Rough figures, taken from calculations and perturbed at random.

The table lists the approximate r2SCAN migration energy along [0 0 1] for interstitial helium diffusion in polar orthorhombic HfO₂ (Pca2₁, neutral) as 0.54 eV.
As for Br migration by the interstitial mechanism in BN (P63/mmc, hexagonal, charge +1), the 2D migration barrier in the (0 0 1) plane with approximate r2SCAN comes out at 0.3 eV.
Within the approximate HSE06 approximation, the migration barrier in all three dimensions for interstitial lanthanum diffusion in AlAs (+3 charge state) (remark: In r2SCAN a form with the displaced host atom further from the guest, or the host further rearranged, lies up to 0.2 eV below the lowest compact form) takes the value 0.37 eV.
With the approximate HSE06 functional, the 2D migration barrier in the (0 0 1) plane for aluminum-vacancy-assisted migration of aluminum-site yttrium in AlN (-3 charge state) works out to about 3.2 eV.
At the approximate r2SCAN level, the migration barrier in all three dimensions for Cr migration by the vacancy mechanism in W (Im-3m, bcc, on W's site, paired with a vacancy of W) (remark: The final single points moved r2SCAN's barrier by +0.25 eV, so it depends on the k-points, or on which electronic state a run finds) is about 1.45 eV.
At the approximate HSE06 level, the migration barrier in all three dimensions for interstitial silver diffusion in rhombohedral LiTaO₃ (R3c, +1 charge state) is 2.05 eV.
Approximate HSE06 | Al migration by the vacancy mechanism in ZrO2 (P21/c, monoclinic, on Zr's site, paired with a vacancy of Zr, charge -5) (remark: The guest and the vacancy have formal charges of one sign, so they may repel, and be kept together only by the definition) | migration energy along [0 0 1] | about 2.26 eV
If approximate r2SCAN is used for interstitial zirconium diffusion in garnet Y₃Al₅O₁₂ (Ia3̄d, +2 charge state) (remark: At the highest saddle the closed shell isn't the lowest electronic state; If the spin changes on the way, to 2 unpaired electrons, the barrier in r2SCAN could be as low as 1.94 eV; If the spin changes on the way, to 2 unpaired electrons, the barrier in HSE06 could be as low as 2.12 eV), the resulting migration barrier in all three dimensions is 2.32 eV.
Property: migration barrier in all three dimensions; system: interstitial gold diffusion in MgO (+1 charge state); approximate HSE06 value: 0.3 eV.
If approximate HSE06 is used for interstitial chromium diffusion in θ-Al₂O₃ (C2/m, neutral, unpaired electrons: 4), the resulting migration energy along [0 1 0] is 0.4 eV.
Note on interstitial lanthanum diffusion in monoclinic HfO₂ (P2₁/c, +3 charge state) (remark: In r2SCAN a form with the displaced host atom further from the guest, or the host further rearranged, lies up to 0.1 eV below the lowest compact form): migration energy along [1 1 0] with approximate HSE06 is about 1.94 eV.
Question: For interstitial zinc diffusion in zinc-blende BN (F4̄3m, +2 charge state), what is the migration barrier in all three dimensions in approximate HSE06? Answer: 1.9 eV.
